Estimated by a model fitted to DFT

A tin–cobalt defect pair (Sn<sub>C</sub>–Co<sub>i</sub>) in 4H-SiC was studied in estimated DFT-HSE06, where its E<sub>b</sub> ((Sn<sub>C</sub>-Co<sub>i</sub>) (q = +1) formed from Sn<sub>C</sub> (q = 0) + Co<sub>i</sub> (q = +1), isolated defects minus complex) equals 0.34 eV.
Cd on Hf's site next to F on O's site in monoclinic HfO2 in P21/c was studied in ML-predicted DFT-HSE06, where its E<sub>b</sub> ((Cd<sub>Hf</sub>-F<sub>O</sub>) (q = 0) formed from Cd<sub>Hf</sub> (q = -1) + F<sub>O</sub> (q = +1), isolated defects minus complex) equals 0.72 eV.
An arsenic–potassium defect pair (As<sub>O</sub>–K<sub>Hf</sub>) in HfZrO<sub>4</sub> in Pc (an ordered alloy) was studied in ML-predicted DFT-HSE06, where its E<sub>b</sub> ((As<sub>O</sub>-K<sub>Hf</sub>) (q = +2) formed from As<sub>O</sub> (q = +5) + K<sub>Hf</sub> (q = -3), isolated defects minus complex) equals 3.83 eV.
Within ML-estimated DFT-HSE06, a fluorine–vacancy defect pair (F<sub>P</sub>–V<sub>P</sub>) in zinc-blende InP in F-43m is found to have an E<sub>b</sub> (neutral defects, isolated defects minus complex) of 1.04 eV.